Surrogate-model predictions

- fcc Ag, F atom at an interstitial site: surrogate r2SCAN migration barrier 0.3 eV
- SiC [F-43m], Co_Si–V_Si pair in charge state +3, 3C: ML-estimated r2SCAN diffusion barrier 5.97 eV
- quartz-type GeO2, N in interstitial configuration with charge +1: ML-HSE06 diffusion barrier 1.6 eV
- zinc-blende ZnSe, C atom at an interstitial site in charge state 0: ML-predicted HSE06 migration energy 1.17 eV
- GaSb [F-43m], Ni on the Ga site paired with a Ga vacancy [0], zinc-blende: estimated r2SCAN rate-limiting migration barrier 1.44 eV
- WSe2 [P63/mmc], interstitial chromium diffusion, bulk 2H, charge +1: ML-r2SCAN migration enthalpy 0.94 eV
- silicon, -1 state of Mn interstitial: ML-predicted r2SCAN migration barrier 0.77 eV
- WS2 [P63/mmc], +1 state of interstitial Cl atoms, bulk 2H: estimated r2SCAN migration barrier 0.9 eV
- In0.5Ga0.5As, with In and Ga in alternate (001) planes (the real alloy is mostly random), +1 state of mobile interstitial Mn: estimated HSE06 rate-limiting migration barrier 0.42 eV
- Y3Al5O12 [Ia-3d], In in interstitial configuration in the +3 charge state, garnet: ML-estimated HSE06 migration barrier 1.05 eV
- BeO [P63mc], Fe migration by the vacancy mechanism, wurtzite, on Be's site, paired with a vacancy of Be, charge -3: estimated r2SCAN migration enthalpy 2.04 eV
- CaF2 [Fm-3m], S_i carrying total charge +2, fluorite-type: ML-predicted r2SCAN activation energy for migration 1.3 eV
- zinc-blende BAs, N_int, q = +3: estimated r2SCAN hopping barrier for long-range diffusion 1.55 eV
- bixbyite In2O3, mobile interstitial H carrying total charge -1: ML-predicted r2SCAN migration energy 1.45 eV
- Si2N2O [Cmc21], interstitial Cd diffusion, orthorhombic, charge +1: ML-estimated HSE06 migration barrier 0.55 eV
- La2O3 [P-3m1], vacancy-mediated selenium diffusion, hexagonal, on O's site, paired with a vacancy of O, charge 0: ML-estimated r2SCAN long-range migration barrier 2.83 eV
- AlAs, Br(i) carrying total charge -1, zinc-blende: ML-predicted HSE06 diffusion barrier 1.15 eV
- ZnS [F-43m], interstitially diffusing Ge, q = +4, zinc-blende: estimated r2SCAN kinetic barrier to long-range diffusion 1.86 eV
- Y2O3 [Ia-3], vacancy-mediated W_Y (V_Y partner) carrying total charge 0, bixbyite: ML-estimated HSE06 migration enthalpy 3.41 eV
- C54 TiSi2, Au substituting Si and migrating via a Si vacancy: surrogate r2SCAN rate-limiting migration barrier 1.21 eV
- rhombohedral LaAlO3, Re in interstitial configuration in the +3 charge state: estimated HSE06 migration barrier 3.03 eV
- GaN [P63mc], interstitial Cr diffusion, wurtzite, charge +4: ML-predicted r2SCAN migration energy 1.83 eV
- litharge-type SnO, Be_int^+2: ML-estimated r2SCAN kinetic barrier to long-range diffusion 0.73 eV
- rock-salt MgO, 0 state of the Mn interstitial: ML-estimated r2SCAN kinetic barrier to long-range diffusion 0.25 eV